Machine-learning estimates, not calculations

ML-predicted r2SCAN+rVV10 run on Co2Si(100) (Pnma)/LiZnN(110) (F-43m) stack (remark: this method failed a lab check: work of separation) finished: ideal work of separation = 3.02 J m⁻²
ML-predicted r2SCAN+rVV10 run on Au(111) (Fm-3m)/TiGe2(010) (Fddd) stack finished: ideal work of separation = 2.37 J m⁻²
ML-predicted r2SCAN+rVV10 run on B-terminated rhombohedral MoB2-structured MoB2(0001) covered by Al(001) (remark: this method has passed no lab check, and failed one on pairs that react) finished: ideal work of separation = 2.69 J m⁻²
ML-predicted r2SCAN+rVV10 run on MgSb2O6(001) (P4_2/mnm)/Ag2GeS3(110) (Cmc2_1) stack finished: ideal work of separation = 1.38 J m⁻²
ML-predicted r2SCAN+rVV10 run on MoO2(001) (P4_2/mnm)/Zr9S2(001) (I4_1/amd) stack finished: ideal work of separation = 3.89 J m⁻²
ML-predicted r2SCAN+rVV10 run on ScGe2(010) (Cmcm)/CsAgO(110) (I4/m) stack (remark: this method failed a lab check: work of separation) finished: ideal work of separation = 1.17 J m⁻²
ML-predicted r2SCAN+rVV10 run on P3121 BaZnO2(10-10) on Pnma Ca3SiO(110) finished: ideal work of separation = 1.56 J m⁻²
ML-predicted r2SCAN+rVV10 run on Pmmn Cu3Al(100) on I4/mmm In(101) finished: ideal work of separation = 1.64 J m⁻²